Values estimated by a neural network for known or invented materials (not calculations):

TiAl(101)/rock salt-structured VC(001) was studied in ML-r2SCAN+rVV10 (remark: this method failed a lab check), where its work of separation W_sep equals 3.1 J m-2. Within ML-r2SCAN+rVV10, Na(110)/BaO-terminated cubic perovskite-structured BaSnO3(001) (remark: this method failed a lab check) is found to have a work of separation W_sep of 0.5 J m-2. Within ML-r2SCAN+rVV10, Sn(100)/Mo-terminated tungsten carbide-structured MoC(0001) (remark: this method failed a lab check) is found to have a work of separation W_sep of 3.1 J m-2. Within ML-r2SCAN+rVV10, Pt3Sn(111)/TiSi2(001) (C54 type) (remark: this method failed a lab check) is found to have a work of separation W_sep of 3.6 J m-2. Within ML-r2SCAN+rVV10, Ru(0001)/CrB-structured TaB(111) (remark: this method failed a lab check) is found to have a work of separation W_sep of 5.3 J m-2. Within ML-r2SCAN+rVV10, Ni(111)/TiSi2(010) (C54 type) (remark: this method failed a lab check) is found to have a work of separation W_sep of 4.1 J m-2. Pt(001)/fluorite-structured CoSi2(111) was studied in ML-r2SCAN+rVV10 (remark: this method failed a lab check), where its work of separation W_sep equals 4.6 J m-2. Tl(0001) on MoC(10−10) (tungsten carbide structure) was studied in ML-r2SCAN+rVV10 (remark: this method failed a lab check), where its work of separation W_sep equals 1.6 J m-2. CoAl(110)/orthorhombic perovskite-structured LaInO3(001) was studied in ML-r2SCAN+rVV10 (remark: this method failed a lab check), where its work of separation W_sep equals 2.1 J m-2. Ni(001) on TaSi2(10−11) (C40 structure) was studied in ML-r2SCAN+rVV10 (remark: this method failed a lab check), where its work of separation W_sep equals 4.4 J m-2. Ag(001) on MgTiO3(10−14) (ilmenite structure) was studied in ML-r2SCAN+rVV10 (remark: this method failed a lab check), where its work of separation W_sep equals 0.7 J m-2. RuAl(110)/tungsten carbide-structured MoC(10−11) was studied in ML-r2SCAN+rVV10 (remark: this method failed a lab check), where its work of separation W_sep equals 4.0 J m-2. Zr(0001)/rutile-structured MgF2(110) was studied in ML-r2SCAN+rVV10 (remark: this method failed a lab check), where its work of separation W_sep equals 1.0 J m-2. Within ML-r2SCAN+rVV10, Cu(111) on La2O3(0001) (A-type sesquioxide structure) (remark: this method failed a lab check) is found to have a work of separation W_sep of 0.9 J m-2. Within ML-r2SCAN+rVV10, NiAl(110) on BaSO4(100) (baryte structure) (remark: this method failed a lab check) is found to have a work of separation W_sep of 0.5 J m-2. Ni(111)/FeSi-structured CoSi(001) was studied in ML-r2SCAN+rVV10 (remark: this method failed a lab check), where its work of separation W_sep equals 4.1 J m-2.